All results below come from a machine-learned surrogate that estimates what the named method would give; none is a calculation or measurement. Some random noise has been added.

The ML-estimated r2SCAN value of the segregation energy (minimum dopant energy over interface sites minus its energy within the semiconductor) for interstitial tantalum at the plane of contact between WGe2 and Si(111) (remark: an idealized interface) is about -1.8 eV.
In this work, the bulk-to-interface transfer energy (dopant energy at the best interface site minus that in the semiconductor) for the Mo_i defect at the plane of contact between V and Si(110) (remark: an idealized interface) at the ML-estimated r2SCAN level is -2.2 eV.
The ML-estimated r2SCAN number for the interface segregation energy (referenced to the dopant inside the semiconductor, negative if the best interface site attracts it) of a single lithium interstitial at the W/Ge(111) interface (remark: an idealized interface) is about -0.6 eV.
Within the ML-estimated r2SCAN approximation, the segregation energy (final minus initial energy as the dopant leaves the semiconductor interior for the best interface site) for one chromium atom in an interstitial position at the Si(001) face beneath a layer of Pd5B2 (relaxed from COD 1525620) (remark: an idealized interface) takes the value about -1.3 eV.
What does ML-estimated r2SCAN give for the segregation energy (energy change on moving the dopant from inside the semiconductor to its most stable interface site) of a single sodium interstitial where Ni2Ga3 (relaxed from COD 7221118) meets Si(110) (remark: an idealized interface)? -1.5 eV.
Density functional theory with ML-estimated r2SCAN puts the dopant segregation energy (positive if the dopant prefers the semiconductor interior to every interface site) for beryllium at a site normally held by Ge at the plane of contact between TiSi (FeB type) and Ge(111) (remark: an idealized interface) at about -0.5 eV.
Question: For one beryllium atom in place of a host Si atom at the junction of Mo3Ge (A15) and Si(001) (remark: an idealized interface), what is the interfacial segregation energy (energy at the preferred interface site, taking the semiconductor interior as zero) in ML-estimated r2SCAN? Answer: -1.8 eV.
We report the ML-estimated r2SCAN solute segregation energy (energy with the dopant at its preferred interface site less that with it in the semiconductor) for an extra cobalt atom between lattice sites sitting between the Er3Si5 film and the Ge(110) surface (remark: an idealized interface) as -2.23 eV.
Density functional theory with ML-estimated r2SCAN puts the minimum segregation energy (interface minus semiconductor interior, at the most favourable site) for the Ru_i defect at the interface of Si(001) with an overlayer of Nb (remark: an idealized interface) at about -2.62 eV.
For the segregation energy (energy change on moving the dopant from inside the semiconductor to its most stable interface site) of substitutional phosphorus on the Si site at the junction of TiPt8 and Si(110) (remark: an idealized interface), ML-estimated r2SCAN yields -0.8 eV.
With the ML-estimated r2SCAN functional, the best-site segregation energy for one vanadium atom in an interstitial position located at the Ge(110)/MoSi2 (MoSi2 type) boundary (remark: an idealized interface) works out to -1.5 eV.
When SixGe1−xO2 (x = 0.7) on Si(001) with indium substituting for Si at the interface (remark: an idealized interface; a learned potential made the glass) is treated with ML-estimated r2SCAN, the interface segregation energy (lowest-energy interface site minus semiconductor bulk site) is about -0.65 eV.
Question: For Mg on Si(111) with substitutional boron on the Si site at the interface (remark: an idealized interface), what is the segregation energy per dopant atom in ML-estimated r2SCAN? Answer: -0.35 eV.
ML-estimated r2SCAN | the sodium interstitial in the interfacial region of Sr/Si(001) (remark: an idealized interface) | dopant segregation energy (positive if the dopant prefers the semiconductor interior to every interface site) | -0.8 eV
With the ML-estimated r2SCAN functional, the minimum segregation energy (interface minus semiconductor interior, at the most favourable site) for an extra manganese atom between lattice sites at the PdGe/Si(001) interface (remark: an idealized interface) works out to -1.56 eV.
